{"formula": "Sc-Zr-In compound ScZr5In3", "sg": "P63/mcm, #193", "xc": "ML-r²SCAN", "ħω_p (max) [eV]": 4.0}
{"formula": "Nb4NiPd", "sg": "I422", "xc": "ML-r²SCAN", "ħω_p (max) [eV]": 4.3}
{"formula": "N2Ga3", "sg": "Cmcm", "xc": "ML-r²SCAN", "ħω_p (max) [eV]": 5.6}
{"formula": "Mg4Rh2Ca5", "sg": "P2/m", "xc": "ML-r²SCAN", "ħω_p (max) [eV]": 3.9}